{"compound": "In2SiF6", "space_group": "C2/m", "method": "ML-DFT-r2SCAN", "hole effective mass [m0]": 1.53}
{"compound": "TlLaP2Se6", "space_group": "P21/c", "method": "ML-r²SCAN+rVV10", "hole effective mass [m0]": 1.52}
{"compound": "Sr2GeAs2", "space_group": "Cmc21", "method": "ML-DFT-r2SCAN", "hole effective mass [m0]": 0.59}
{"compound": "CsRb3Ag2Bi2", "space_group": "C2/m", "method": "ML-r²SCAN+rVV10", "hole effective mass [m0]": 2.34}
{"compound": "Ge7 O16 Si1", "space_group": "Cmmm, No. 65", "method": "ML-r²SCAN+rVV10, averaged at 300 K", "⟨mh*⟩ [m0]": 1.43}
{"compound": "F6 Ir1 Li1 Na1", "space_group": "P-1, No. 2", "method": "ML-DFT-r2SCAN", "hole effective mass [m0]": 17.6}
{"compound": "C4H6ClLiN2", "space_group": "Pca2_1, No. 29", "method": "ML-r²SCAN+rVV10", "hole effective mass [m0]": 6.3}
{"compound": "Cd1 F6 Sn1", "space_group": "C2, No. 5", "method": "ML-r²SCAN+U", "hole effective mass [m0]": 4.5}
{"compound": "Rb1 Sb1 Sn1", "space_group": "R3m, No. 160", "method": "ML-DFT-r2SCAN", "hole effective mass [m0]": 0.319}
{"compound": "Al3 In2 P3 S3", "space_group": "Pmm2, No. 25", "method": "ML-DFT-r2SCAN", "hole effective mass [m0]": 0.99}
{"compound": "Be1 Cd3 S4", "space_group": "I-42m, No. 121", "method": "ML-HSE06 with spin-orbit coupling where it matters, averaged at 300 K, over all directions", "⟨mh*⟩ (HSE06) [m0]": 0.90}
{"compound": "Ag2 Ba2 Se2 Te1", "space_group": "C2/m, No. 12", "system": "carriers: holes", "method": "ML-HSE06 with spin-orbit coupling where it matters, averaged at 300 K, over all directions", "⟨mh*⟩ (HSE06) [m0]": 0.56}
{"compound": "Bi1 Li2 Na3 Ra1 Se5", "space_group": "P2_1, No. 4", "method": "ML-DFT-r2SCAN", "hole effective mass [m0]": 1.55}
{"compound": "F6 Hf1 Ra1", "space_group": "P-31c, No. 163", "method": "ML-DFT-r2SCAN", "hole effective mass [m0]": 11.6}
{"compound": "Rb5Li2Ag3Br5Cl5", "space_group": "Pm", "method": "ML-r²SCAN+rVV10", "hole effective mass [m0]": 1.96}
{"compound": "Bi1 F6 Li1 Rb2", "space_group": "Fm-3m, No. 225", "method": "ML-DFT-r2SCAN", "hole effective mass [m0]": 3.3}
{"compound": "Tl2BeSnTe4", "space_group": "I-42m", "method": "ML-HSE06 with spin-orbit coupling where it matters, averaged at 300 K, over all directions", "⟨mh*⟩ (HSE06) [m0]": 0.40}
{"compound": "CsSi3P2", "space_group": "C2/m", "method": "ML-r²SCAN+rVV10", "hole effective mass [m0]": 0.82}
{"compound": "Fr2 O6 P2 Sr1", "space_group": "C2/m, No. 12", "method": "ML-DFT-r2SCAN", "hole effective mass [m0]": 1.82}
{"compound": "Al1 K1 Te2", "space_group": "I-42d, No. 122", "method": "ML-r²SCAN+rVV10", "hole effective mass [m0]": 0.67}
{"compound": "FeNi3O8", "space_group": "Amm2", "method": "ML-r²SCAN+U+rVV10", "hole effective mass [m0]": 3.6}
{"compound": "F6 Mo1 Sr1", "space_group": "C2/m, No. 12", "method": "ML-r²SCAN+U", "hole effective mass [m0]": 13.7}
{"compound": "Co2 Cu2 La1 O8 Rh1", "space_group": "P-1, No. 2", "method": "ML-r²SCAN+U", "hole effective mass [m0]": 3.4}
{"compound": "Gd1 O4 Pa1", "space_group": "C2/c, No. 15", "method": "ML-DFT-r2SCAN", "hole effective mass [m0]": 1.86}
{"compound": "Bi1 Br1 O2 Sn1", "space_group": "Cmcm, No. 63", "method": "ML-r²SCAN+rVV10", "hole effective mass [m0]": 1.44}
{"compound": "Ba4Mn2PtO10", "space_group": "Cmce", "method": "ML-r²SCAN+U", "hole effective mass [m0]": 7.0}
{"compound": "Ti8H24N6CaO4", "space_group": "P-1", "method": "ML-r²SCAN+rVV10", "hole effective mass [m0]": 10.8}
{"compound": "Mo2Se3O", "space_group": "P-6m2", "method": "ML-r²SCAN+rVV10", "hole effective mass [m0]": 1.01}
{"compound": "Ac2 In1 Li6 N5 Se1", "space_group": "P6_3/m, No. 176", "method": "ML-DFT-r2SCAN", "hole effective mass [m0]": 1.44}
{"compound": "Fr4 O5 Ti1", "space_group": "I4, No. 79", "method": "ML-DFT-r2SCAN", "hole effective mass [m0]": 6.1}
{"compound": "K3Cd2SbO6", "space_group": "C2/m", "method": "ML-DFT-r2SCAN", "hole effective mass [m0]": 4.3}
{"compound": "Ga1 N6 Ta3", "space_group": "Pna2_1, No. 33", "method": "ML-DFT-r2SCAN", "hole effective mass [m0]": 1.89}